At the ML-r2SCAN+rVV10 level, amorphous Al55Si29Sc16 oxynitride with 18% N (remark: a learned potential made the glass) shows a modulus of elasticity in tension of 140 GPa.

At the ML-r2SCAN+rVV10 with HSE06 band edges level, Ni(111)/BaWO$_4$(001) (scheelite type) shows a Schottky barrier height for electrons of 2.1 eV.

At the ML-r2SCAN+rVV10 level, the (110) surface of Ag4MnSb2S6 in P21/c shows an E$_{surf}$ of 0.5 J/m².

At the ML-r2SCAN level, Sc$_3$NbFe$_4$ in P4/mmm shows a predicted bandgap of 0.0 eV.

According to ML-r2SCAN, the (10-11) surface of Mo2C in P6/mmm has an E$_{surf}$ of 2.4 J/m².

At the ML-r2SCAN with HSE06 band edges level, a Si dopant on a Ga site in GaAl$_3$O$_6$ in R$\bar{3}$ (in the growth that favours it most) (remark: further charges may be stable) shows a formation energy with the Fermi level at midgap of 0.6 eV.

At the ML-HSE06 with spin–orbit coupling level, the GaP$_{0.3125}$Sb$_{0.6875}$/Ge$_{0.90625}$Sn$_{0.09375}$ heterojunction, pseudomorphic on Si$_{0.25}$Ge$_{0.75}$(001) (remark: this method failed a lab check) shows a conduction band offset E$_c$(Ge$_{0.90625}$Sn$_{0.09375}$) − E$_c$(GaP$_{0.3125}$Sb$_{0.6875}$) of -0.2 eV.

At the ML-r2SCAN+U level, a (110)-oriented surface of Tl$_2$Te$_3$O$_7$ in P$\bar{1}$ shows an E$_{surf}$ of 0.2 J/m².

At the ML-r2SCAN level, Tl4Sn3O12 in P1 (at 300 K) shows a phonon thermal conductivity of the isotopically pure crystal of 2.3 W/(m·K).

At the ML-HSE06 with spin–orbit coupling level, the Si$_{0.65625}$Ge$_{0.28125}$Sn$_{0.0625}$/Si$_{0.75}$Ge$_{0.25}$ heterojunction, pseudomorphic on Ge(001) (remark: this method failed a lab check) shows a valence band offset E$_v$(Si$_{0.65625}$Ge$_{0.28125}$Sn$_{0.0625}$) − E$_v$(Si$_{0.75}$Ge$_{0.25}$) of 0.1 eV.

According to ML-r2SCAN+rVV10, the (101) surface of C5H6AgNO3 in P21/c has a valence band maximum below the vacuum level of 5.3 eV.

According to ML-r2SCAN+rVV10 with HSE06 band edges, a Ge dopant on a Si site in Na$_2$SiO$_2$(OH)$_2$·4H$_2$O in P$\bar{1}$ (remark: further charges may be stable) has an acceptor ionization energy (0/−) of 5.8 eV.

At the ML-r2SCAN with HSE06 band edges level, YIr on Si(110), with segregated S (remark: this method failed a lab check) shows a Schottky barrier height for electrons of 0.4 eV.

According to ML-r2SCAN+rVV10, the YSCl bilayer (remark: this method failed a lab check) has an interfacial work of separation of 0.20 J/m².

At the ML-r2SCAN level, a (001)-oriented surface of Y$_3$Cd$_2$Ge$_3$ in Cmcm shows an E$_{vac}$ − E$_F$ of 3.8 eV.

At the ML-r2SCAN with HSE06 band edges level, the H interstitial in CaInF$_5$ in C2/c (remark: further charges may be stable) shows a donor level (+/0) above E$_v$ of 5.5 eV.

At the ML-r2SCAN level, a neutral C-site vacancy in ZrTaC$_2$ in P$\bar{6}$m2 (C-rich) shows a defect formation enthalpy ΔH$_f$ of 0.6 eV.

At the ML-r2SCAN+rVV10 with HSE06 band edges level, the LaCd(110)/P(010) interface (remark: this method failed a lab check) shows a Schottky barrier height for electrons of 0.2 eV.

According to ML-r2SCAN with HSE06 band edges, a Ta-site vacancy in RbUTaO$_6$ in Imma (remark: further charges may be stable) has an acceptor ionization energy (0/−) of 1.5 eV.

At the ML-r2SCAN+rVV10 with HSE06 band edges level, 1L-BiOI/Td-WTe$_2$ (remark: this method failed a lab check) shows a Schottky barrier height for electrons of -0.1 eV.

At the ML-HSE06 with spin–orbit coupling level, the AlAs$_{0.9375}$Sb$_{0.0625}$/Si$_{0.59375}$Ge$_{0.40625}$ heterojunction, pseudomorphic on GaAs(001) (remark: this method failed a lab check) shows a conduction band offset E$_c$(Si$_{0.59375}$Ge$_{0.40625}$) − E$_c$(AlAs$_{0.9375}$Sb$_{0.0625}$) of -0.3 eV.

At the ML-r2SCAN level, KLa$_3$Te$_3$Pd$_5$Se$_8$ in C2/m shows an enthalpy of formation of -1.2 eV per atom.

According to ML-r2SCAN, RhTe in contact with AlGaN$_2$(0001) has an interface energy E$_{int}$ of 1.5 J/m².

At the ML-r2SCAN+rVV10 with HSE06 band edges level, Fm-3m ScSb(100) on Imma Zn2SnO4(001) [spinel (100)] (remark: this method failed a lab check) shows a Schottky barrier height for electrons of -0.1 eV.

According to ML-r2SCAN, amorphous ZrO$_2$ with a BaPd overlayer (remark: a learned potential made the glass) has a work of separation W$_{sep}$ without relaxation of 2.1 J/m².

At the ML-r2SCAN level, the (0001) surface of NiPtRh2O6 in R3 shows a valence band maximum below the vacuum level of 5.0 eV.

At the ML-r2SCAN level, amorphous HfSiO$_4$ with a V overlayer (remark: a learned potential made the glass; this method failed a lab check) shows an effective work function of 4.1 eV.

According to ML-HSE06 with spin–orbit coupling, the InP/Al$_{0.375}$Ga$_{0.625}$As heterojunction, pseudomorphic on GaAs(001) (remark: this method failed a lab check) has a valence band offset E$_v$(InP) − E$_v$(Al$_{0.375}$Ga$_{0.625}$As) of -0.1 eV.

At the ML-r2SCAN level, the (10-11) surface of LaMgSi2 in P63/mmc shows a r²SCAN adsorption energy of F of -2.5 eV.

According to ML-PBEsol, a (100)-oriented surface of Zr$_3$Os$_2$AgAs$_3$ in Imm2 has an E$_{vac}$ − E$_F$ of 4.0 eV.

At the ML-r2SCAN with HSE06 band edges level, GdB6 on Si(001), with segregated Pt (remark: this method failed a lab check; 4f levels left out) shows a Schottky barrier height for electrons of 0.4 eV.

At the ML-r2SCAN level, amorphous HfO$_2$ with a BiIn overlayer (remark: a learned potential made the glass) shows a work of separation W$_{sep}$ without relaxation of 0.4 J/m².